{"compound": "MgZnCdHgS4", "space_group": "P-1", "system": "interstitial zinc (Zn_i) diffusion, ion charge: 2, path: the easiest", "method": "ML-HSE06 on a learned potential's paths", "activation energy for migration [eV]": 0.76}